Calculated results with some random noise added

{"formula": "o-hafnium oxide", "sg": "Pca2_1", "case": "(Al_Hf + Ta_Hf) complex", "xc": "approximate HSE06", "binding energy (energy released on pairing) for neutral defects [eV]": 4.12}